Rough figures, taken from calculations and perturbed at random

formula & symmetry & case & theory & remark & result \\
\hline
β-Ga$_2$O$_3$ & - & Cl–Ge complex (Cl$_\text{O}$–Ge$_\text{Ga}$) & approximate DFT-HSE06 & - & association energy for neutral defects (energy cost of separating the pair) -0.63 eV \\
C & Fd-3m & O on C's site next to Sn on C's site & approximate DFT-HSE06 & - & association energy for (O$_\text{C}$-Sn$_\text{C}$)$^{2+}$ formed from O$_\text{C}^{2+}$ + Sn$_\text{C}^{0}$ (energy cost of separating the pair) 2.4 eV \\
HfO2 & Pca21 & F on O's site next to Sc on Hf's site & approximate DFT-HSE06 & - & association energy for (F$_\text{O}$-Sc$_\text{Hf}$)$^{0}$ formed from F$_\text{O}^{1+}$ + Sc$_\text{Hf}^{1-}$ (energy cost of separating the pair) 0.31 eV \\
β-Si$_3$N$_4$ & - & Mg–P complex (Mg$_\text{Si}$–P$_\text{Si}$) & approximate DFT-HSE06 & - & association energy for Fermi energy at the valence band edge (energy cost of separating the pair) 0.36 eV \\
ordered Hf$_{0.5}$Zr$_{0.5}$O$_2$ & Pc & Al–H complex (Al$_\text{Zr}$–H$_\text{i}$), ordered arrangement of the alloy atoms & approximate DFT-HSE06 & - & association energy for (Al$_\text{Zr}$-H$_\text{i}$)$^{1+}$ formed from Al$_\text{Zr}^{0}$ + H$_\text{i}^{1+}$ (energy cost of separating the pair) 0.54 eV \\
wurtzite GaN & P6$_3$mc & Mg–Ga complex (Mg$_\text{Ga}$–Ga$_\text{i}$) & approximate DFT-HSE06 & Mg_Ga–Ga_i(+2) has rearranged away from the named sites & association energy for Fermi energy at the valence band edge (energy cost of separating the pair) 3.48 eV \\
c-Si & - & P–Si complex (P$_\text{Si}$–Si$_\text{i}$) & approximate DFT-HSE06 & P_Si–Si_i(-1) has rearranged away from the named sites & association energy for (P$_\text{Si}$-Si$_\text{i}$)$^{1-}$ formed from P$_\text{Si}^{1+}$ + Si$_\text{i}^{1-}$ + e⁻ (energy cost of separating the pair) 1.97 eV \\
corundum (Al$_2$O$_3$) & - & Cl–N complex (Cl$_\text{O}$–N$_\text{O}$) & approximate DFT-HSE06 & - & association energy for (Cl$_\text{O}$-N$_\text{O}$)$^{0}$ formed from Cl$_\text{O}^{1+}$ + N$_\text{O}^{1-}$ (energy cost of separating the pair) 0.86 eV \\
Si2N2O & Cmc21 & vacancy of O next to a vacancy of O & approximate DFT-HSE06 & - & association energy for (Vac$_\text{O}$-Vac$_\text{O}$)$^{2+}$ formed from Vac$_\text{O}^{0}$ + Vac$_\text{O}^{2+}$ (energy cost of separating the pair) 0.43 eV \\
wurtzite AlN & P63mc & C on N's site next to S on N's site & approximate DFT-HSE06 & - & association energy for (C$_\text{N}$-S$_\text{N}$)$^{0}$ formed from C$_\text{N}^{1-}$ + S$_\text{N}^{1+}$ (energy cost of separating the pair) 0.42 eV \\
zinc-blende GaAs & F$\bar{4}$3m & Ga–O complex (Ga$_\text{As}$–O$_\text{As}$) & approximate DFT-HSE06 & - & association energy for neutral defects (energy cost of separating the pair) 1.38 eV \\
4H-SiC & - & B–P complex (B$_\text{Si}$–P$_\text{Si}$) & approximate DFT-HSE06 & - & association energy for neutral defects (energy cost of separating the pair) 3.24 eV \\
tungstenite (WS$_2$) & P6$_3$/mmc & Nb–vacancy complex (Nb$_\text{W}$–Vac$_\text{W}$) & approximate DFT-HSE06 & Nb_W–v_W(-3) may not be converged & association energy for (Nb$_\text{W}$-Vac$_\text{W}$)$^{3-}$ formed from Nb$_\text{W}^{1-}$ + Vac$_\text{W}^{2-}$ (energy cost of separating the pair) -0.88 eV \\
α-quartz SiO$_2$ & - & C–P complex (C$_\text{O}$–P$_\text{Si}$) & approximate DFT-HSE06 & the host may rearrange around C_O–P_Si(+3); C_O–P_Si(+3) may not be converged & association energy for (C$_\text{O}$-P$_\text{Si}$)$^{3+}$ formed from C$_\text{O}^{2+}$ + P$_\text{Si}^{1+}$ (energy cost of separating the pair) -1.23 eV \\
zinc-blende GaP & - & Cd–O complex (Cd$_\text{Ga}$–O$_\text{P}$) & approximate DFT-HSE06 & - & association energy for neutral defects (energy cost of separating the pair) 3.05 eV \\
InGaZnO$_4$ & P2/m & Al–Zn complex (Al$_\text{Ga}$–Zn$_\text{Ga}$), ordered arrangement of the alloy atoms & approximate DFT-HSE06 & - & association energy for (Al$_\text{Ga}$-Zn$_\text{Ga}$)$^{0}$ formed from Al$_\text{Ga}^{0}$ + Zn$_\text{Ga}^{0}$ (energy cost of separating the pair) 0.15 eV \\